Estimated by a model fitted to DFT

Within ML-r2SCAN+rVV10, the NiSb(10$\bar{1}$1) (P6$_3$/mmc)/PbS(111) (Fm$\bar{3}$m) interface (remark: this method failed a lab check: work of separation) is found to have an interface separation energy of 0.93 J/m2. Within ML-r2SCAN+rVV10, the Nb(111) (Im$\bar{3}$m)/W(110) (Im$\bar{3}$m) interface is found to have an interface separation energy of 5.08 J/m2. Within ML-r2SCAN+rVV10, the MoO$_2$(101) (P4$_2$/mnm)/PdF$_4$(100) (Fdd2) interface (remark: this method failed a lab check: work of separation) is found to have an interface separation energy of 3.52 J/m2. the Cr$_5$B$_3$(001) (I4/mcm)/LaCuOS(102) (P4/nmm) interface was studied in ML-r2SCAN+rVV10 (remark: this method failed a lab check: work of separation), where its interface separation energy equals 2.3 J/m2. Within ML-r2SCAN+rVV10, the AuZn(100) (Pm$\bar{3}$m)/CdP$_2$(010) (Pna2$_1$) interface (remark: this method failed a lab check: work of separation) is found to have an interface separation energy of 1.32 J/m2. Within ML-r2SCAN+rVV10, the NdPt$_2$(110) (Fd$\bar{3}$m)/YIr$_2$(110) (Fd$\bar{3}$m) interface is found to have an interface separation energy of 4.45 J/m2. the Tb(10$\bar{1}$1) (P6$_3$/mmc)/MgCu$_2$(100) (Fd$\bar{3}$m) interface was studied in ML-r2SCAN+rVV10, where its interface separation energy equals 2.78 J/m2. the YB$_4$(001) (P4/mbm)/Nb$_2$Se(001) (C2/m) interface was studied in ML-r2SCAN+rVV10, where its interface separation energy equals 1.79 J/m2. the Co$_2$MnGe(110) (Fm$\bar{3}$m)/LiTl(100) (Pm$\bar{3}$m) interface was studied in ML-r2SCAN+rVV10, where its interface separation energy equals 2.01 J/m2. the Mo(111) (Im$\bar{3}$m)/GaAs(110) (F$\bar{4}$3m) interface was studied in ML-r2SCAN+rVV10 (remark: this method failed a lab check: work of separation), where its interface separation energy equals 2.85 J/m2. the HfSiS(001) (P4/nmm)/Ba$_3$As$_{14}$(011) (P2$_1$/c) interface was studied in ML-r2SCAN+rVV10 (remark: this method failed a lab check: work of separation), where its interface separation energy equals 0.24 J/m2. Within ML-r2SCAN+rVV10, the WSi$_2$(001) (I4/mmm)/VN(100) (Fm$\bar{3}$m) interface is found to have an interface separation energy of 2.02 J/m2. Within ML-r2SCAN+rVV10, P42/mnm IrO2(110) on Cmcm BaPd(111) is found to have an interface separation energy of 2.6 J/m2. Within ML-r2SCAN+rVV10, I4/mcm V5Si3(100) on Fm-3m Tl2PtCl6(100) (remark: this method failed a lab check: work of separation) is found to have an interface separation energy of 1.27 J/m2. Within ML-r2SCAN+rVV10, the ScB$_{12}$(110) (Fm$\bar{3}$m)/ZrO$_2$(110) (Fm$\bar{3}$m) interface (remark: this method failed a lab check: work of separation) is found to have an interface separation energy of 2.98 J/m2. the Ta$_5$B$_6$(010) (Cmmm)/NaInSe$_2$(11$\bar{2}$0) (R$\bar{3}$m) interface was studied in ML-r2SCAN+rVV10 (remark: this method failed a lab check: work of separation), where its interface separation energy equals 1.49 J/m2. the Pd$_3$S(001) (Cmcm)/HoHg(100) (Pm$\bar{3}$m) interface was studied in ML-r2SCAN+rVV10, where its interface separation energy equals 3.98 J/m2. P4/mmm FePt(001) on P63/mcm Hf5Ge3(10-11) was studied in ML-r2SCAN+rVV10, where its interface separation energy equals 4.31 J/m2. Within ML-r2SCAN+rVV10, the Th(111) (Fm$\bar{3}$m)/TiSi$_2$(021) (Cmcm) interface is found to have an interface separation energy of 2.85 J/m2. Within ML-r2SCAN+rVV10, the Co$_2$B(110) (I4/mcm)/CuAu$_3$(110) (Pm$\bar{3}$m) interface is found to have an interface separation energy of 3.23 J/m2. the CoSi$_2$(110) (Fm$\bar{3}$m)/PdCu$_3$(110) (Pm$\bar{3}$m) interface was studied in ML-r2SCAN+rVV10, where its interface separation energy equals 3.54 J/m2. Within ML-r2SCAN+rVV10, the Zr$_3$Te(110) (I$\bar{4}$)/YTaO$_4$(001) (P2/c) interface (remark: this method failed a lab check: work of separation) is found to have an interface separation energy of 2.28 J/m2. the Ta(110) (Im$\bar{3}$m)/CsGeI$_3$(11$\bar{2}$0) (R3m) interface was studied in ML-r2SCAN+rVV10 (remark: this method failed a lab check: work of separation), where its interface separation energy equals 1.68 J/m2. Within ML-r2SCAN+rVV10, Cmcm ZrGe2(010) on P4/nmm CaHCl(001) (remark: this method failed a lab check: work of separation) is found to have an interface separation energy of 0.74 J/m2. the ThN(111) (Fm$\bar{3}$m)/Cs$_2$HgO$_2$(110) (I4/mmm) interface was studied in ML-r2SCAN+rVV10 (remark: this method failed a lab check: work of separation), where its interface separation energy equals 3.18 J/m2. the Al(111) (Fm$\bar{3}$m)/NdCd(100) (Pm$\bar{3}$m) interface was studied in ML-r2SCAN+rVV10, where its interface separation energy equals 2.23 J/m2. the HfN(100) (Fm$\bar{3}$m)/NbIr(101) (P4/mmm) interface was studied in ML-r2SCAN+rVV10, where its interface separation energy equals 3.06 J/m2. the FeCo(110) (Pm$\bar{3}$m)/K$_2$O(111) (Fm$\bar{3}$m) interface was studied in ML-r2SCAN+rVV10 (remark: this method failed a lab check: work of separation), where its interface separation energy equals 0.71 J/m2. the TiO$_2$(110) (P4$_2$/mnm)/Xe(100) (Fm$\bar{3}$m) interface was studied in ML-r2SCAN+rVV10, where its interface separation energy equals 0.14 J/m2. the Ni$_2$Si(001) (Pnma)/BaBr$_2$(100) (Pnma) interface was studied in ML-r2SCAN+rVV10 (remark: this method failed a lab check: work of separation), where its interface separation energy equals 0.69 J/m2. Within ML-r2SCAN+rVV10, Im-3m Na(110) on Cmcm LaRh(010) is found to have an interface separation energy of 0.65 J/m2. P63/mmc Sm(0001) on Fm-3m VH2(111) was studied in ML-r2SCAN+rVV10, where its interface separation energy equals 2.27 J/m2.